Learned estimates of DFT results for real and hypothetical materials (not first-principles results).

| Formula | Symmetry | Theory | Result |
|---|---|---|---|
| LiScSe2 | R-3m | ML-DFT (r2SCAN) | electron polaron stabilization energy 57 meV |
| Sc$_3$Ni$_2$Cu | P4/mmm, No. 123 | ML-DFT (r2SCAN) | volume-normalized absorption cross section of a small nanosphere in water (400–700 nm) 22.3 μm²/μm³ |